GaP0.3125As0.6875/Al0.875In0.125P heterojunction, (001) orientation, at the in-plane lattice constant of GaAs by ML-HSE06 with spin–orbit coupling (remark: this method failed a lab check) -> valence band offset of GaAs0.6875P0.3125 with respect to In0.125Al0.875P 0.77 eV